Output of a DFT surrogate for real and hypothetical materials (not first-principles results)

compound	symmetry	method	remark	estimated band-gap energy [eV]
Ca4NiK3Si10O30	P1	ML-HSE06 hybrid DFT	-	2.55
Nb4Er6O12(O2)	R3m	ML-HSE06 hybrid DFT	4f levels left out	1.14
Gd2YO3ClF2	#129	ML-HSE06 hybrid DFT	-	5.75
Li3PaO4	#69	ML-HSE06 hybrid DFT	-	4.98
MgZn4Hg2Te3S4	#2	ML-HSE06+D3	-	1.78
Pt2CrAu	#160	ML-HSE06 hybrid DFT	-	0.00
Ba2HBr2F	P-4m2	ML-HSE06 hybrid DFT	-	4.99
SrNbSbO6	#2	ML-DD-RSH-CAM with spin-orbit coupling	-	6.28